Surrogate-model predictions

estimated r²SCAN+rVV10 run on cubic Fe(111) on a trigonal Nd2O2Se(0001) substrate (remark: this method failed a lab check: work of separation) finished: ideal work of separation = 2.07 J/m²
estimated r²SCAN+rVV10 run on orthorhombic Ti6Ge5(011) on a hexagonal Sc5Ge3(10-11) substrate finished: ideal work of separation = 2.73 J/m²
estimated r²SCAN+rVV10 run on I4/m Nb5Te4(100) on Pm-3m Ni3Ge(110) finished: ideal work of separation = 1.79 J/m²
estimated r²SCAN+rVV10 run on Sr(001)/N-ended tungsten carbide-structured TaN(10−12) (remark: this method has passed no lab check, and failed one on pairs that react) finished: ideal work of separation = 1.96 J/m²
estimated r²SCAN+rVV10 run on hexagonal Pt2B(0001) on a rhombohedral Ti8C5(0001) substrate finished: ideal work of separation = 6.02 J/m²
estimated r²SCAN+rVV10 run on Os(0001)/N-ended tungsten carbide-structured TaN(10−12) (remark: this method has passed no lab check, and failed one on pairs that react) finished: ideal work of separation = 3.13 J/m²
estimated r²SCAN+rVV10 run on cubic PtAl(111) on a rhombohedral Bi(0001) substrate finished: ideal work of separation = 1.56 J/m²
estimated r²SCAN+rVV10 run on P63/mmc AlTi4N3(0001) on P-6m2 NbN(10-12) finished: ideal work of separation = 4.86 J/m²
estimated r²SCAN+rVV10 run on orthorhombic Ca2SnO4(010) on a tetragonal KrF2(112) substrate finished: ideal work of separation = 1.78 J/m²
estimated r²SCAN+rVV10 run on defect chalcopyrite ZnIn2Se4(100) on a tetragonal Ga2AsP(001) [zincblende (100)] substrate finished: ideal work of separation = 0.8 J/m²
estimated r²SCAN+rVV10 run on orthorhombic YSi(111) on a palmierite-type Ba3P2O8(01-15) substrate (remark: this method failed a lab check: work of separation) finished: ideal work of separation = 1.17 J/m²
estimated r²SCAN+rVV10 run on NiAl(110)/ZrSiO4(101) (remark: this method failed a lab check: a work of adhesion's change between two substrates) finished: ideal work of separation = 1.14 J/m²
estimated r²SCAN+rVV10 run on orthorhombic Ru5Si3(110) on a hexagonal Be(0001) substrate finished: ideal work of separation = 4.24 J/m²
estimated r²SCAN+rVV10 run on body-centered cubic Ta(110) on an orthorhombic BiInO3(010) substrate (remark: this method failed a lab check: work of separation) finished: ideal work of separation = 3.89 J/m²
estimated r²SCAN+rVV10 run on hexagonal C(0001) on a tetragonal SnO2(100) substrate (remark: this method failed a lab check: work of separation) finished: ideal work of separation = 0.36 J/m²
estimated r²SCAN+rVV10 run on hexagonal Sc5Si3(10-10) on an orthorhombic Sb2S3(100) substrate (remark: this method failed a lab check: work of separation) finished: ideal work of separation = 2.72 J/m²
estimated r²SCAN+rVV10 run on MAX-phase Zr2InN(0001) on a cubic YbHg(110) substrate finished: ideal work of separation = 2.54 J/m²
estimated r²SCAN+rVV10 run on orthorhombic Cu3Sn(100) on a MgCu2-type NdPt2(111) substrate finished: ideal work of separation = 2.76 J/m²
estimated r²SCAN+rVV10 run on face-centered cubic Pd(100) on a cubic Laves phase LuIr2(100) substrate finished: ideal work of separation = 4.36 J/m²
estimated r²SCAN+rVV10 run on CuPd(110)/OsO2(110) (remark: this method has passed no lab check, and failed one on pairs that react) finished: ideal work of separation = 1.87 J/m²
estimated r²SCAN+rVV10 run on Cu(001) on Mo2B(101) (CuAl2 structure) (remark: this method has passed no lab check, and failed one on pairs that react) finished: ideal work of separation = 3.73 J/m²
estimated r²SCAN+rVV10 run on B1 ThSe(100) on a γ-Ni(110) substrate finished: ideal work of separation = 3.03 J/m²
estimated r²SCAN+rVV10 run on face-centered cubic Al(100) on an orthorhombic PtGe(001) substrate finished: ideal work of separation = 2.27 J/m²
estimated r²SCAN+rVV10 run on hexagonal MoP(10-11) on an orthorhombic SnS(100) substrate (remark: this method failed a lab check: work of separation) finished: ideal work of separation = 1.46 J/m²
estimated r²SCAN+rVV10 run on orthorhombic GeS(001) on a trigonal SiO2(10-10) substrate finished: ideal work of separation = 1.61 J/m²
estimated r²SCAN+rVV10 run on TiAl(101) on W2C(111) (ζ-Fe2N structure) (remark: this method has passed no lab check, and failed one on pairs that react) finished: ideal work of separation = 3.81 J/m²
estimated r²SCAN+rVV10 run on orthorhombic Cu3Sn(021) on a trigonal SiTe2(0001) substrate finished: ideal work of separation = 0.91 J/m²
estimated r²SCAN+rVV10 run on Pm-3m TiIr3(111) on I4/mcm Zr2Si(001) finished: ideal work of separation = 4.87 J/m²
estimated r²SCAN+rVV10 run on orthorhombic perovskite NaMgF3(010) on a trigonal BaMg2As2(0001) substrate finished: ideal work of separation = 0.9 J/m²
estimated r²SCAN+rVV10 run on cubic LaZn(110) on a monoclinic ZnSiO3(100) substrate (remark: this method failed a lab check: work of separation) finished: ideal work of separation = 2.67 J/m²
estimated r²SCAN+rVV10 run on Pm-3m Ti3AlC(100) on P63/mmc Co(0001) finished: ideal work of separation = 4.22 J/m²
estimated r²SCAN+rVV10 run on tetragonal Pd4Se(100) on a hexagonal WC(11-20) substrate finished: ideal work of separation = 4.61 J/m²